Estimates, from a fitted model

# ML-estimated band gap [electron volts]; ML-estimated enthalpy of formation from the elements [eV atom⁻¹]; ML-estimated mean atomic volume [Å³ per atom]; ML-estimated modulus of compression [GPa]; ML-estimated Debye temperature [K]
CCl$_7$Dy: 5.3 -1.35 28 12.2 160
rubidium neodymium cesium chloride RbNdCs$_2$Cl$_6$: 6.4 -2.46 37 16.6 150
potassium triiodide: 1.7 -0.84 44 7.3 97
lithium zinc aluminum telluride LiZn$_2$AlTe$_4$: 2.6 -0.71 29 40.3 220
LiAl0.5Ga0.5Ge2Se6: 2.5 -0.69 25 30.8 220
Ga$_{0.73}$B$_{0.27}$N: 4.0 -0.79 10.0 225 720
LaInS$_2$Br$_2$: 2.9 -1.68 28 35.0 200
LaBiSe$_2$S: 0.43 -1.34 28 53 200
Ge$_3$As$_3$Ir: 0.8 -0.34 19.2 112 350
CoTeO3.85S0.15 (P21/c): 3.3 -1.28 13.1 62 340
Na3Ga0.1Al0.9N2: 2.1 -0.59 14.0 63 480
S$_5$Se$_5$Cl: 2.1 -0.02 27 11.8 150
palladium manganese sulfide PdMnS$_3$: 0.9 -0.58 18.5 52 270
cadmium sodium fluoride CdNaF$_3$: 6.5 -2.62 13.7 57 330
potassium lutetium silver selenide KLu$_2$Ag$_3$Se$_5$ (Cmcm): 1.8 -1.19 24 49.8 200
K2ReSb3: 0.59 -0.21 34 20.5 150
lithium iron nitride Li$_{2.88}$Fe$_{0.12}$N: 1.9 -0.45 11.2 52 630
La$_5$As$_2$S$_9$I$_3$: 2.5 -1.68 27 40.4 220
LiAuS0.4Te0.6: 1.1 -0.62 20 43.9 170
C3Dy10O12S6: 3.3 -3.01 15.3 114 350
Ba$_{0.05}$Sr$_{1.95}$SiO$_4$ (Pnma): 6.6 -3.41 14.1 91 450
cadmium zinc selenide Cd$_{0.9}$Zn$_{0.1}$Se: 1.8 -0.73 27 54 190
In$_2$ZnTeS$_3$: 2.3 -0.73 26 39.0 230
Rb3Hg2Br7: 3.2 -1.30 36 14.1 110
CsSn$_{0.1}$Ge$_{0.9}$H$_3$: 3.0 -0.17 21 10.6 170
K$_2$RbDy$_3$Sn$_3$O$_{12}$: 4.4 -2.70 14.7 115 420
silver mercury aluminum telluride AgHgAlTe$_3$: 1.2 -0.33 31 41.2 160
Cu$_{1.97}$Zn$_{0.98}$Ge$_{0.09}$Si$_{0.93}$Se$_{0.8}$S$_{3.2}$: 2.7 -0.65 18.8 88 330
rubidium potassium iron selenide Rb$_{0.04}$K$_{0.76}$Fe$_{1.6}$Se$_2$: 0.60 -0.73 24 21.6 180
InSnPSe: 0.65 -0.39 26 39.8 200
strontium iron gallium oxide Sr$_2$FeGaO$_5$: 2.3 -2.57 13.3 126 440
CsY(TeS$_3$)$_2$: 1.9 -0.86 29 20.7 180